Learned estimates of DFT results for real and hypothetical materials (not calculations)

We ran ML-r2SCAN on AlCo2Mn4Si [R-3m] and found that its predicted E_g is 0.00 eV.
We ran ML-r2SCAN on LaC2 on diamond(001) and found that its interface energy per unit area is 3.58 J/m^2.
When Zn8MgP2S6 [P2] is calculated with ML-r²SCAN+rVV10, the bulk modulus B_0 is 79 GPa.
When TiGd2O5 [Pnma] is calculated with ML-r²SCAN+U, the E_f is -3.72 eV per atom.
We ran ML-r2SCAN on PuTa2O7 [I-4m2] and found that its bulk modulus B_0 is 193 GPa.
We ran ML-r²SCAN with HSE06 band edges on a S-site vacancy (V_S) in UY3Na3S8 [R-3m] (growth conditions giving the lowest defect formation energy) (remark: further charges may be stable) and found that its defect formation energy with E_F halfway between the VBM and CBM is 1.33 eV.
When Si (111) with a LaCu2 overlayer, with interfacial Se is calculated with ML-r²SCAN with HSE06 band edges (remark: this method failed a lab check), the electron Schottky barrier is 0.44 eV.
We ran ML-HSE06+SOC on an In0.625Ga0.375As0.875Sb0.125/In0.9375Ga0.0625As0.5P0.5 heterostructure, strained to Cd0.375Mg0.625S0.125Se0.6875Te0.1875 (001) (remark: this method failed a lab check) and found that its hole barrier from the first layer into the second layer is 0.33 eV.
We ran ML-r²SCAN+rVV10 on monolayer Bi2Se3 supported on RhTe2 and found that its energy per unit area to separate the interface into unrelaxed slabs is 0.30 J/m^2.
We ran ML-r2SCAN on PtPd3Ga5Sc [C2/m] and found that its unscreened plasma frequency is 4.82 eV.
When a β-Al1.25In0.5Ga0.25O3/β-(AlxGa1−x)2O3 (x = 0.75) heterostructure, strained to β-AlGaO3 (010) is calculated with an ML model of a dielectric-dependent hybrid+SOC (remark: this method failed a lab check), the electron barrier from the first layer into the second layer is 1.26 eV.
We ran ML-r2SCAN on a neutral Zn-site vacancy (V_Zn) in Zn2SiAs2Se [I-4m2] (Zn-rich limit) and found that its formation energy E_f is 2.16 eV.
We ran ML-r2SCAN on Fe5Ga3Ti10B16 [C2] and found that its bulk modulus B_0 is 207 GPa.
When an a-Ge0.9Al0.1O1.95 gate dielectric on 4H-SiC is calculated with ML-r²SCAN with hybrid band edges (remark: a learned potential made the glass; this method failed a lab check), the conduction-band offset ΔE_c (insulator minus the semiconductor) is 0.08 eV.
When YNiGe3 [I4mm] is calculated with ML-r2SCAN, the bulk modulus B_0 is 104 GPa.
When Ge-doped Cu at 900 K is calculated with ML-r2SCAN, the free energy of grain boundary segregation is -0.37 eV.